Within ML-DFT (r2SCAN), Cu6TiVTe8 [P-42m] is found to have an E_form of -0.35 eV/atom.

Zinc vacancy hopping in ZnSc2O4 spinel (ion charge: 2, path: the easiest) was studied in ML-r2SCAN on a learned potential's paths, where its barrier height for migration equals 0.89 eV.

Within ML-r2SCAN+rVV10, the interface between CuPd (110) and Al2O3 (11−20) (corundum structure) (remark: this method failed a lab check) is found to have a work of separation of 1.31 J/m².

amorphous Nb70Si30 oxide was studied in ML-DFT (r2SCAN) (remark: a learned potential made the glass), where its DC dielectric constant equals 14.1.

Fe1 Hf7 [Im-3m] was studied in ML-r2SCAN, quasi-harmonic to first order, where its r2SCAN-calculated average linear thermal expansivity at T = 300 K equals 7.7 ×10⁻⁶ K⁻¹.

non-crystalline (Ta2O5)0.642(Y2O3)0.193(SiO2)0.165 was studied in ML-r2SCAN+rVV10 (remark: a learned potential made the glass), where its formation energy equals -3.19 eV/atom.

Cs4 O12 Zr5 [P312] was studied in ML-hybrid DFT (HSE06), where its high-frequency dielectric constant ε_∞ equals 3.43.

Ca1 Cl4 Mg1 O16 [P1] was studied in ML-hybrid DFT (HSE06), where its high-frequency dielectric constant ε_∞ equals 2.25.

Within ML-hybrid DFT (HSE06), ordered W0.6Mo0.4S3 [P2_1/m] is found to have an estimated band gap E_g of 1.19 eV.

beta-Na2U2O7 was studied in ML-hybrid DFT (HSE06), where its estimated band gap E_g equals 3.68 eV.

Within ML-r2SCAN+rVV10, dilute-limit Nb incorporation in Bi [R-3m] is found to have an enthalpy of solution from the pure element of 2.59 eV.

the junction between ZnxMg1−xS (x = 0.1875) and In0.375Al0.625As0.4375P0.5625, (110) orientation, at the in-plane lattice constant of GaP was studied in ML-HSE06 + SOC (remark: this method failed a lab check), where its VBM of Zn0.1875Mg0.8125S relative to In0.375Al0.625As0.4375P0.5625 equals -2.10 eV.

Within ML-hybrid DFT (HSE06), the Li2 Mg3 O16 Ti6(100) surface [P2_1] (from the bulk band edges) is found to have a VBM depth below vacuum of 7.58 eV.

hexagonal HfB2 (10-11)/orthorhombic ZrSi (001) was studied in ML-r2SCAN+rVV10 (remark: this method failed a lab check), where its work of separation equals 3.03 J/m².

Mg_Er in Cu1 Er3 S7 Sn1 [P6_3] (at the allowed chemical potentials that minimize its formation energy) was studied in ML-r2SCAN with HSE06 band edges (remark: further charges may be stable), where its defect formation enthalpy with the Fermi energy at midgap equals 0.90 eV.

ordered FrBr0.25Cl0.75 [Cmmm] was studied in ML-r2SCAN+rVV10, where its estimated band gap E_g equals 4.57 eV.

Within an ML model of the study of a defect (r2SCAN, against HSE06's band edges), H_i in Be1 O1 [P6_3mc] (remark: further charges may be stable) is found to have a defect formation energy at mid-gap under the most favorable growth conditions of 3.81 eV.

Within ML-DFT (r2SCAN), ordered In0.2Al0.8Sb [I-4] is found to have an effective mass of electrons of 0.34 mₑ.

B vacancy in KCa2(BO3)Cl2 [R32] was studied in ML-r2SCAN with HSE06 band edges (remark: further charges may be stable), where its (0/1−) CTL above the VBM equals 2.68 eV.

Na4NiF6 [P4/mnc] was studied in ML-r2SCAN+U, where its estimated band gap E_g equals 5.21 eV.

the MgAu/diamond (111) interface was studied in ML-r2SCAN with HSE06 band edges (remark: this method failed a lab check), where its n-SBH equals 4.25 eV.

the Pt3Sn/Si (100) interface was studied in ML-DFT (r2SCAN), where its interface energy E_int equals -1.14 J/m².

In2 S3 Sb6 [R-3m] was studied in ML-DFT (r2SCAN), where its estimated band gap E_g equals 0.00 eV.

The (Ag_Al + Al_Ag) defect complex in Ag1 Al1 S2 [Pna2_1] (charge: 0) was studied in ML-DFT (r2SCAN), where its formation energy of a pair of neighbouring anti-site defects equals 1.95 eV.

amorphous Te50Hf50 oxide was studied in ML-r2SCAN with HSE06's shift (remark: a learned potential made the glass; this method failed a lab check), where its estimated E_Tauc equals 3.87 eV.

Al6 Co1 Ir5 [Cmmm] was studied in ML-DFT (r2SCAN), where its free-carrier plasma frequency equals 4.01 eV.

Within ML-DFT (r2SCAN), Cd1 La2 S4 [I-42d] is found to have an effective mass of a hole (m*_h) of 1.16 mₑ.

Within ML-hybrid DFT (HSE06), the Ga4 O12 Ra1 Sb2(100) surface [I4/m] (from the bulk band edges) is found to have a VBM depth below vacuum of 8.28 eV.

amorphous Nb56Si44 oxide was studied in ML-r2SCAN+rVV10 (remark: a learned potential made the glass), where its formation energy equals -2.88 eV/atom.

Within ML-r2SCAN+rVV10, cubic BaF2 (110)/rhombohedral NiTiO3 (10-14), fit 2 (remark: this method failed a lab check) is found to have a work of separation of 0.66 J/m².

As1 Be1 Ga1 Te1 [R3m] was studied in ML-DFT (r2SCAN), where its ε(0) equals 10.9.

Within ML-DFT (r2SCAN), Co8 Cr3 Ge4 V1 [P6_3/mmc] is found to have a compression modulus of 195 GPa.